Machine-learning estimates, not calculations

* zinc-blende ZnS, Re_Zn-Zn_i complex: ML-predicted HSE06 (remark: shallow levels aren't counted) transition level above valence band (+1/0) 2.59 eV
* HfZrO4 [Pc], Mn on Hf's site next to Zn on Hf's site, an ordered alloy: ML-estimated HSE06 (remark: shallow levels aren't counted) energy of the -2/-3 transition above the valence band top 2.25 eV
* silicon, sodium at a silicon site paired with a hydrogen atom at an interstitial site: ML-predicted HSE06 (remark: shallow levels aren't counted) transition level above valence band (-1/-2) 1.13 eV
* polar orthorhombic HfO2, Cd on Hf's site next to Zr on Hf's site: ML-estimated HSE06 (remark: shallow levels aren't counted) -1/-2 level relative to the VBM 1.17 eV
* rutile GeO2 [P42/mnm], nearest-neighbor pair of substitutional B on the Ge sublattice and substitutional As on the O sublattice: ML-HSE06 (remark: shallow levels aren't counted) ε(+2/0) above the valence band maximum 1.99 eV
* sapphire (Al2O3), carbon in place of one aluminum atom paired with a Na_Al substitution: surrogate HSE06 (remark: shallow levels aren't counted) 0/-1 ionization level above the VBM 1.48 eV
* monoclinic ZrO2, Be_Zr-Sn_Zr pair: ML-predicted HSE06 (remark: shallow levels aren't counted) energy of the +1/0 transition above the valence band top 0.78 eV
* rutile TiO2 [P42/mnm], Te atom occupying an O site next to substitutional W on the Ti sublattice: estimated HSE06 (remark: shallow levels aren't counted) +4/+2 charge-state transition energy above the VBM 1.29 eV
* 4H-SiC, Si_C-Te_Si complex: surrogate HSE06 (remark: shallow levels aren't counted) ε(+1/0) − E_V 2.29 eV
* alpha-quartz SiO2 [P3221], copper atom at an interstitial site beside a C_i interstitial: ML-predicted HSE06 (remark: shallow levels aren't counted) (0/-1) level measured from the valence band maximum 4.89 eV
* CaF2 [Fm-3m], nearest-neighbor pair of a F vacancy and substitutional Re on the Ca sublattice: estimated HSE06 (remark: shallow levels aren't counted) ε(+1/0) − E_V 6.97 eV
* bixbyite Y2O3, nearest-neighbor pair of a carbon interstitial and magnesium on the yttrium site: ML-predicted HSE06 (remark: shallow levels aren't counted) E(0/-1) − E_VBM 3.34 eV
* hexagonal La2O3, H_i defect paired with K at an interstitial site at nearest-neighbour distance: ML-predicted HSE06 (remark: shallow levels aren't counted) ε(+2/0) referenced to the valence band edge 3.21 eV
* zinc-blende InP, V_In-K_i pair: ML-predicted HSE06 (remark: shallow levels aren't counted) location of ε(+1/0) above the valence band edge 0.22 eV
* zircon, ZrSiO4, Te on O's site next to interstitial Be: ML-HSE06 (remark: shallow levels aren't counted) transition level above valence band (+5/+4) 0.17 eV
* wurtzite AlN, C on N's site next to interstitial Li: estimated HSE06 (remark: shallow levels aren't counted) energy of the +1/0 transition above the valence band top 1.08 eV
* β-Ga2O3, nearest-neighbour configuration of an empty Ga lattice site and one N atom in an interstitial position: ML-predicted HSE06 (remark: shallow levels aren't counted) location of ε(+2/+1) above the valence band edge 1.41 eV
* rhombohedral LaAlO3, As at an Al site paired with Ga at an O site: ML-estimated HSE06 (remark: shallow levels aren't counted) energy of the -2/-3 transition above the valence band top 5.08 eV
* C [Fd-3m], extra, interstitial C atom next to a K atom at an interstitial site: surrogate HSE06 (remark: shallow levels aren't counted) thermodynamic 0/-1 level above the valence band 3.58 eV
* zinc-blende SiGe, Bi_Ge substitutional defect with As occupying one Si site as its nearest neighbour, an ordered alloy: ML-estimated HSE06 (remark: shallow levels aren't counted) ε(+1/0) − E_V 0.74 eV
* bixbyite In2O3, Ca on the In site paired with S in place of one O atom: ML-HSE06 (remark: shallow levels aren't counted) ε(+1/-1) referenced to the valence band edge 2.1 eV
* hafnon, HfSiO4, Ga substituting for Si directly beside substitutional P on the Si site: ML-estimated HSE06 (remark: shallow levels aren't counted) E(-2/-4) − E_VBM 6.76 eV
* wurtzite GaN, Y occupying one Ga site and the Zn-on-Ga substitution on neighbouring sites: ML-estimated HSE06 (remark: shallow levels aren't counted) transition level above valence band (0/-1) 0.4 eV
* orthorhombic Si2N2O, nearest-neighbour configuration of F occupying one O site and the Mg_Si substitutional defect: ML-HSE06 (remark: shallow levels aren't counted) -1/-3 ionization level above the VBM 5.7 eV